Estimates, from a fitted model

For each compound: ML-estimated band gap [electron volts]; ML-estimated incompressibility [GPa]
SrAg2SnSe4 (I222), 1.26 35.9
S0.9W0.1O2, 3.14 12.9
Cd₃S₂Br₂, 2.74 33.6
As₀.₉₁P₀.₀₉, 0.63 37.4
Rb2PdSe2 (Immm), 1.50 31.4
CaH1.98Li0.02O2, 6.56 33.1
AgAlS₂O₈, 5.69 58
CrNa₃O₄F, 3.17 37.6
BiGaSeO₆, 3.63 141
Zr₀.₅Ti₀.₅SnSe₃, 0.74 32.3
Fe0.0102Al0.3298Ga1.52In0.14O3, 4.71 184
CsAl0.2W1.8O6, 3.38 74
Ag₂SnSrS₄ (I4̄2m), 1.59 41.4
CuDy₂NaO₄, 3.33 112
CdSe₀.₂₁S₀.₇₉, 2.22 59
PCl₂.₇I₀.₃, 4.02 7.3
Ba₁.₉₂Sr₀.₀₈SmTaO₆, 4.40 144
Fe₀.₇₅P₂Ru₀.₂₅, 0.41 163
Si₀.₇₈Sn₀.₂₂, 0.80 80
BiNb₀.₈Sb₀.₂O₄, 2.99 90
Mg₀.₉₉Zn₀.₀₁SiP₂, 2.25 82
NaSbP₂Se₀.₆S₅.₄, 2.36 20.8
MoO1.8Se0.2 (R3m), 1.34 182
S0.95Se0.05 (C2/c), 2.49 10.2